{"compound": "In0.6875Al0.25Ga0.0625As0.5625P0.4375–Mg0.9375Cd0.0625Se heterointerface, pseudomorphic on InP(001)", "method": "ML-HSE06+SOC", "remark": "this method failed a lab check", "conduction band offset ΔEc (positive if lower in In0.6875Al0.25Ga0.0625As0.5625P0.4375) [eV]": 0.55}